Output of a DFT surrogate for known or invented materials (not simulated directly)

ML-HSE06+SOC run on GaAsSb (Sb content 81.25%)/In0.1875Al0.8125As0.4375Sb0.5625 heterostructure, (110) orientation, at the in-plane lattice constant of Ge (remark: this method failed a lab check) finished: valence band offset of GaAs0.1875Sb0.8125 with respect to In0.1875Al0.8125As0.4375Sb0.5625 = 0.56 eV
ML-HSE06+SOC run on In0.75Al0.1875Ga0.0625As/GaSb heterostructure, (001) orientation, at the in-plane lattice constant of GaSb (remark: this method failed a lab check) finished: valence band offset of In0.75Al0.1875Ga0.0625As with respect to GaSb = -0.59 eV
ML-HSE06+SOC run on InGaP (In content 62.5%)/GaAs heterostructure, (110) orientation, at the in-plane lattice constant of Ge (remark: this method failed a lab check) finished: valence band offset of In0.625Ga0.375P with respect to GaAs = -0.38 eV
ML-HSE06+SOC run on In0.25Al0.125Ga0.625N/Al0.0625Ga0.9375N on Al0.4375Ga0.5625N(0001) (remark: this method failed a lab check) finished: valence band offset of In0.25Al0.125Ga0.625N with respect to Al0.0625Ga0.9375N = 0.27 eV
ML-HSE06+SOC run on In0.1875Al0.6875Ga0.125As/In0.375Ga0.625As0.4375P0.5625 heterostructure, (001) orientation, at the in-plane lattice constant of GaAs (remark: this method failed a lab check) finished: valence band offset of In0.1875Al0.6875Ga0.125As with respect to In0.375Ga0.625As0.4375P0.5625 = -0.11 eV
ML-HSE06+SOC run on GaAsSb (Sb content 68.75%)/InAlP (In content 75%) heterostructure, (001) orientation, at the in-plane lattice constant of InP (remark: this method failed a lab check) finished: valence band offset of GaAs0.3125Sb0.6875 with respect to In0.75Al0.25P = 1.06 eV
ML-HSE06+SOC run on InGaSb (In content 18.75%)/In0.125Al0.375Ga0.5As0.625Sb0.375 heterostructure, (001) orientation, at the in-plane lattice constant of InP (remark: this method failed a lab check) finished: valence band offset of In0.1875Ga0.8125Sb with respect to In0.125Al0.375Ga0.5As0.625Sb0.375 = 0.77 eV
ML-HSE06+SOC run on InGaSb (In content 50%)/In0.875Al0.0625Ga0.0625As heterostructure, (110) orientation, at the in-plane lattice constant of GaSb (remark: this method failed a lab check) finished: valence band offset of In0.5Ga0.5Sb with respect to In0.875Al0.0625Ga0.0625As = 0.80 eV
ML-HSE06+SOC run on ZnSeTe (Te content 31.25%)/GaAsSb (Sb content 12.5%) heterostructure, (110) orientation, at the in-plane lattice constant of GaAs (remark: this method failed a lab check) finished: valence band offset of ZnSe0.6875Te0.3125 with respect to GaAs0.875Sb0.125 = -0.60 eV
ML-HSE06+SOC run on In0.0625Ga0.9375As0.6875P0.3125/In0.875Ga0.125P on In0.125Ga0.875As(001) (remark: this method failed a lab check) finished: valence band offset of In0.0625Ga0.9375As0.6875P0.3125 with respect to In0.875Ga0.125P = 0.31 eV
ML-HSE06+SOC run on InGaP (In content 12.5%)/InAlP (In content 56.25%) heterostructure, (001) orientation, at the in-plane lattice constant of InP (remark: this method failed a lab check) finished: valence band offset of In0.125Ga0.875P with respect to In0.5625Al0.4375P = 0.45 eV
ML-HSE06+SOC run on SiGe (Ge content 34.375%)/SiGe (Ge content 12.5%) heterostructure, (001) orientation, at the in-plane lattice constant of Ge (remark: this method failed a lab check) finished: valence band offset of Si0.65625Ge0.34375 with respect to Si0.875Ge0.125 = 0.10 eV
ML-HSE06+SOC run on In0.5625Al0.4375As0.75P0.25/ZnCdSe (Zn content 56.25%) heterostructure, (001) orientation, at the in-plane lattice constant of In0.375Al0.625As (remark: this method failed a lab check) finished: valence band offset of In0.5625Al0.4375As0.75P0.25 with respect to Zn0.5625Cd0.4375Se = 0.56 eV
ML-HSE06+SOC run on In0.5Ga0.5P/Al0.3125Ga0.6875As0.6875P0.3125 on GaAs(001) (remark: this method failed a lab check) finished: valence band offset of In0.5Ga0.5P with respect to Al0.3125Ga0.6875As0.6875P0.3125 = -0.20 eV
ML-HSE06+SOC run on GaAs/GaAsP (P content 50%) heterostructure, (110) orientation, at the in-plane lattice constant of GaSb (remark: this method failed a lab check) finished: valence band offset of GaAs with respect to GaAs0.5P0.5 = 0.08 eV
ML-HSE06+SOC run on InAlSb (In content 75%)/InAsP (P content 50%) heterostructure, (001) orientation, at the in-plane lattice constant of AlP0.125Sb0.875 (remark: this method failed a lab check) finished: valence band offset of In0.75Al0.25Sb with respect to InAs0.5P0.5 = 0.91 eV